Surrogate-model predictions

amorphous Si35Mo65 at 2.564 g/cm³
functional: ML-r2SCAN
remark: a learned potential made the glass
ε_s: 17.5